Properties predicted by machine learning

PbAsO$_{2}$Br (Cmcm) by ML-r²SCAN -> clamped-ion dielectric permittivity ε(∞) 5.07
NaY(SeO$_{4}$)$_{2}$ (Pc) by ML-r²SCAN -> clamped-ion dielectric permittivity ε(∞) 2.79